Estimates, from a fitted model

Each compound, then its ML-estimated formation enthalpy [eV/atom]
La1.89Ba0.11NiO4: -3.0
InTaNi2: -0.26
Hf3Ge4: -0.66
SbH4ClO4: -1.1
Ga5La: -0.43
Rb4TeBr6 (R-3c, rhombohedral): -1.5
FeCu2Si: -0.12
K2BaO7P2: -2.9
Mo3LaRb3S12: -1.1
LiGd(WO4)2: -2.7
K2Te2O5: -1.5
Cu3S: -0.15
Li2Pd0.17Mn0.83O3: -2.0
TeS2 (Fm-3m): 0.00
GdCu0.9Ni4.1 (P6/mmm, hexagonal): -0.29
FeIrO6Sm2: -2.6
CZr2: -0.8
Mg23Dy6: -0.07
Hf0.95Ti0.05C0.98: -1.1
S2SiH4O10: -1.6
KZnO3: -1.2
Ti2N2O: -2.1
Cr2FeLi4Se2O12: -1.8
NiGa4Er: -0.54
Zn2Y2O5 (Pna21, orthorhombic): -3.0
Nb1.19Ni11.81: -0.13
Ni2Nb (P6/mmm, hexagonal): -0.23
Al4Ba6RbH25: -0.47
CeIN: -1.8
TiTb2O5: -3.7
HTi2P3S12: -0.66
Cd3Zn9P8: -0.31